Output of a DFT surrogate for known or invented materials (not calculations)

GeS4 (P-421m), temperature: 300 | ML-r²SCAN | Tr(κL)/3 of the isotopically pure material at 300 K (BTE, r2SCAN functional) 3.09 W m⁻¹ K⁻¹
Ba3Si6O12N2 (P-3) | ML-HSE06 | ion-clamped dielectric constant 2.89
Pbcn Mo2C(010) on P3121 BiPO4(0001) | ML-r²SCAN+rVV10 with HSE06 band edges (remark: this method failed a lab check) | n-type Schottky barrier 1.93 eV
Li₂ZnGeC₆(11-21) surface (P-6m2) | ML-r²SCAN | γ_surf 0.79 J m-2
P-3m1 La2O3(0001) on P42/ncm AuI(001) | ML-r²SCAN+rVV10 with HSE06 band edges | VBO (La₂O₃ − AuI) -1.12 eV
CuNi₁₅Zr₁₆N₃₂ (I4/m) | ML-r²SCAN | G-modulus 113 GPa
YPtAl₂ (Cmcm) | ML-r²SCAN | G-modulus 62 GPa
monolayer ZrS2 on ZrSiTe | ML-r²SCAN+rVV10 | ideal work of separation (unrelaxed) 0.26 J m-2
LiBe₂InTe₄ (I-42m) | ML-HSE06 | estimated band gap Eg 2.19 eV
Ca2ZrS4 (I4/mmm), Ca migration by the vacancy mechanism, charge: 2, path: the easiest | ML-HSE06 on a learned potential's paths | migration energy 0.65 eV
non-crystalline Te₁₂.₇Ti₁₀.₇Si₁₀O₆₆.₇ | ML-r²SCAN+rVV10 (remark: a learned potential made the glass) | density 4.04 g cm⁻³
CuAu(101) on KTaO3(110) (cubic perovskite structure) | ML-r²SCAN+rVV10 with HSE06 band edges | n-type Schottky barrier -0.17 eV
BaSr6Ca (C2/m), (10-1) surface | ML-RPBE | CO adsorption energy (RPBE) -1.20 eV
CsCrV₂O₇(100) surface (P2/c), from the bulk band edges | ML-r²SCAN+U | ionisation energy 3.68 eV
interface of Ga₀.₆₈₇₅In₀.₃₁₂₅As with Al₀.₄₃₇₅Ga₀.₅₆₂₅As₀.₆₂₅Sb₀.₃₇₅ on GaAs(001) | ML-HSE06 + SOC (remark: this method failed a lab check) | VBO (In₀.₃₁₂₅Ga₀.₆₈₇₅As − Al₀.₄₃₇₅Ga₀.₅₆₂₅As₀.₆₂₅Sb₀.₃₇₅) -0.23 eV
Y3LaO6 (R-3), O vacancy | ML-r²SCAN with HSE06 band edges (remark: further charges may be stable) | charge-state transition level (1-/0) referenced to the VBM 5.35 eV
Hf₇In₇Bi₁₅Sb₉ (R-3m) | ML-r²SCAN | ωp 2.48 eV
Cd6H18O8P2Zn (C2/c) | ML-r²SCAN+rVV10 | bulk modulus B0 33.0 GPa
amorphous Ta89B11 oxynitride with 30% N | ML-r²SCAN (remark: a learned potential made the glass) | static relative permittivity 21.3
Cu₂InAlS₄ (I-42m), Ge atom occupying an In lattice site (Ge_In) | ML-DD-RSH-CAM (remark: further charges may be stable) | charge-state transition level (0/1+) referenced to the VBM 1.60 eV
Nb₂Ir₂GaSb (I-42d), N atom occupying a Sb lattice site (N_Sb) | ML-r²SCAN with HSE06 band edges (remark: further charges may be stable) | charge-state transition level (1-/0) referenced to the VBM 0.53 eV
Al0.875Ga0.125As0.625Sb0.375/AlAs on InP(001) | ML-HSE06 + SOC (remark: this method failed a lab check) | CBO (AlAs − Al₀.₈₇₅Ga₀.₁₂₅As₀.₆₂₅Sb₀.₃₇₅) -0.27 eV
Ru₃AlSi₂ (Pmma) | ML-r²SCAN | ωp 5.80 eV
non-crystalline Ti₁₇.₂Si₁₁Y₆.₂O₆₅.₆ | ML-r²SCAN (remark: a learned potential made the glass) | estimated electronic band gap taking tail states into account 3.12 eV